Properties predicted by machine learning for possibly hypothetical materials (not simulated directly)

InGaAs2(001) contacted by LaCu2
functional: ML-r2SCAN meta-GGA
interfacial energy per unit area (γ_int): -1.44 J m⁻²

Ta6V5Ni (Immm)
functional: ML-r2SCAN meta-GGA
plasma frequency: 3.24 eV